Estimates from a network trained on simulations for possibly hypothetical materials (not first-principles results):

GeHfNi5 [P4/mmm]
functional: ML-r²SCAN
ε2 at 0.75 eV excluding the intraband (Drude) term: 19.1

GaInSc3 [P21/m]
functional: ML-r²SCAN
ε2 at 0.75 eV excluding the intraband (Drude) term: 39.4

Zr5Mn2InAu5 [P2/m]
functional: ML-r²SCAN
ε2 at 0.75 eV excluding the intraband (Drude) term: 44.4

Ca2SiZn3 [R-3m]
functional: ML-r²SCAN
ε2 at 0.75 eV excluding the intraband (Drude) term: 43.6

LaRu2GaC [P1]
functional: ML-r²SCAN
ε2 at 0.75 eV excluding the intraband (Drude) term: 37.4

MgPt2Ca3 [P6/mmm]
functional: ML-r²SCAN
ε2 at 0.75 eV excluding the intraband (Drude) term: 35.1

Ir2Ta [I4/mmm]
functional: ML-r²SCAN
ε2 at 0.75 eV excluding the intraband (Drude) term: 28.4

Pd2PtAg [R-3m]
functional: ML-r²SCAN
ε2 at 0.75 eV excluding the intraband (Drude) term: 57

CSc4Si2 [I4/mmm]
functional: ML-r²SCAN
ε2 at 0.75 eV excluding the intraband (Drude) term: 18.5

Ag4Cu2Ga [Cmmm]
functional: ML-r²SCAN
ε2 at 0.75 eV excluding the intraband (Drude) term: 58

Ba3AuIn2 [C2/c]
functional: ML-r²SCAN
ε2 at 0.75 eV excluding the intraband (Drude) term: 31.9

YSnGa3 [Pm-3m]
functional: ML-r²SCAN
ε2 at 0.75 eV excluding the intraband (Drude) term: 87

Co5InRh10Sc4Zn12 [P1]
functional: ML-r²SCAN
ε2 at 0.75 eV excluding the intraband (Drude) term: 48.5

Nb15Sc [P-6m2]
functional: ML-r²SCAN
ε2 at 0.75 eV excluding the intraband (Drude) term: 59

NbMg2C [Cmcm]
functional: ML-r²SCAN
ε2 at 0.75 eV excluding the intraband (Drude) term: 22.7

Al4V8Y [I4/mmm]
functional: ML-r²SCAN
ε2 at 0.75 eV excluding the intraband (Drude) term: 45.9

Bi4Mg21Pd9Pt8 [Pmmn]
functional: ML-r²SCAN
ε2 at 0.75 eV excluding the intraband (Drude) term: 62

Cu2Ga2Sn [C2/m]
functional: ML-r²SCAN
ε2 at 0.75 eV excluding the intraband (Drude) term: 61

Ag10Al17Co4Sr4Y3 [C2/m]
functional: ML-r²SCAN
ε2 at 0.75 eV excluding the intraband (Drude) term: 50.9

LaMg2Pt2 [I4/mmm]
functional: ML-r²SCAN
ε2 at 0.75 eV excluding the intraband (Drude) term: 43.1

Ba2Pd5Sb [I4mm]
functional: ML-r²SCAN
ε2 at 0.75 eV excluding the intraband (Drude) term: 18.8

Al5Sn3 [Cmcm]
functional: ML-r²SCAN
ε2 at 0.75 eV excluding the intraband (Drude) term: 143

BiIr4Sc4Zn [P3m1]
functional: ML-r²SCAN
ε2 at 0.75 eV excluding the intraband (Drude) term: 35.6

AsPd38Zn6 [Amm2]
functional: ML-r²SCAN
ε2 at 0.75 eV excluding the intraband (Drude) term: 68